Estimates, from a fitted model

Table. ML-estimated highest Γ-point phonon frequency [cm⁻¹].
MgNb2O5: 808
Ba2ZnSi2SeO10: 1074
SnSb2O6: 733
Nd2Pb2S7: 359
CaSr2Sb2: 169
tetragonal La2Li0.77Cu0.23O4 (I4/mmm, no. 139): 660
CsTl0.9Cl0.6F2.4: 461
ZrSnO4: 762
ZnCaO2: 602
ClH4BrO4: 3065
LiCd(NO2)3: 1502
Ga0.03Ge0.97V4S8: 452
Pb0.79Sn0.21Se: 49.1
Yb2GeBi12O23: 724
Fe0.7Cu0.3Al2O4: 830
MnTeO4: 785